ML estimates for known or invented materials (not first-principles results).

Calculations on P6/mmm NbB2(11-20) on F-43m CdS(110) with ML-r2SCAN+rVV10 (remark: this method failed a lab check) yield a work of interfacial separation of 1.5 J m⁻².